Estimates, from a fitted model

# ML-estimated bandgap [electronvolts]; ML-estimated thermal conductivity k [W/mK]; ML-estimated melting point [K]; ML-estimated static relative permittivity
Tl₂BaTe₀.₀₆Mo₁.₉₄O₈ = 3.57, 1.22, 1214, 13
Pr3Ge2Cl3O7 = 4.69, 2.44, 1584, 12
GaSnAsSe = 0.74, 4.21, 1001, 15
In₂SnTe₃ = 0.46, 0.57, 849, 43
CaSrS2 = 4.31, 7.0, 2407, 10
In₂Sn₂O₇ = 3.48, 4.38, 1870, 18
Ta₆Sb₃PO₂₅ = 4.00, 3.26, 1726, 25
GaBiSeO₆ = 3.63, 3.58, 1198, 26